Estimated by a model fitted to DFT

We ran surrogate r2SCAN+rVV10 on a film of rhombohedral Ni₃S₂(21-31) on tetragonal Mo₃B₂(201) and found that its work of separation is 2.6 J m⁻².

When P213 RhSi(111) on P-3m1 TiTe2(0001) is calculated with surrogate r2SCAN+rVV10, the work of separation is 1.7 J m⁻².

When a film of cubic Ba₃SnO(100) on full-Heusler Co₂FeAl(100) is calculated with surrogate r2SCAN+rVV10, the work of separation is 2.3 J m⁻².

We ran surrogate r2SCAN+rVV10 on Cu(001) deposited on PtCoO₂(01−12) (remark: this method has passed no lab check, and failed one on pairs that react) and found that its work of separation is 2.4 J m⁻².